{"formula": "BPH₆", "sg": "R3", "xc": "ML-r2SCAN+rVV10", "CBM effective mass [mₑ]": 1.06}
{"formula": "MgB₂O₄", "sg": "Pbcn", "xc": "ML-r2SCAN meta-GGA", "CBM effective mass [mₑ]": 0.53}
{"formula": "NaGe3As3", "sg": "Pmc21", "xc": "ML-r2SCAN+rVV10", "CBM effective mass [mₑ]": 0.34}
{"formula": "CaNiF₅ (calcium nickel fluoride)", "sg": "C2/c", "xc": "ML-r2SCAN+U", "CBM effective mass [mₑ]": 4.3}